Surrogate-model predictions

We ran ML-estimated DFT-HSE06 on Mo_i diffusion in zinc-blende BAs [F-43m] (singly positive) and found that its migration barrier is 2.61 eV.
When Li on the Si site neighboring P on the Si site in α-quartz SiO2 is calculated with surrogate DFT-HSE06 (remark: shallow levels aren't counted), the charge-state transition level (0/-1) referenced to the VBM is 2.85 eV.
We ran estimated DFT-HSE06 on Nb on the Hf site neighboring the F interstitial in m-HfO2 (remark: shallow levels aren't counted) and found that its charge-state transition level (0/-1) referenced to the VBM is 3.97 eV.
When C on N's site next to Zn on B's site in BN [F-43m] is calculated with estimated DFT-HSE06, the binding energy (C_N (q = 0) + Zn_B (q = -1) -> (C_N-Zn_B) (q = -1), positive = bound) is 0.27 eV.
We ran ML-DFT-HSE06 on F on the Si site neighboring Ga on the C site in 4H-SiC and found that its binding energy (F_Si (q = +1) + Ga_C (q = -1) -> (F_Si-Ga_C) (q = 0), positive = bound) is 3.01 eV.
We ran ML-estimated DFT-HSE06 on Ga on the O site neighboring the Ni interstitial in cuprite (Cu2O) (remark: shallow levels aren't counted) and found that its charge-state transition level (+1/0) referenced to the VBM is 0.97 eV.
We ran surrogate DFT-HSE06 on As on C's site next to interstitial Be in C [Fd-3m] (remark: shallow levels aren't counted) and found that its charge-state transition level (+2/+1) referenced to the VBM is 2.03 eV.
When As on O's site next to C on O's site in α-Al2O3 [R-3c] is calculated with ML-DFT-HSE06 (remark: shallow levels aren't counted), the charge-state transition level (+8/+7) under the CBM is 8.04 eV.